Machine-learning estimates, not calculations

| Formula | Space group | Case | Method | Complex binding energy (energy released on pairing) for C_O^•••• + Lu_Hf′ → (C_O-Lu_Hf)^••• [eV] |
|---|---|---|---|---|
| o-hafnia | Pca2_1 | Lu–C defect pair (LuHf–CO) | ML-hybrid DFT (HSE06) | 0.89 |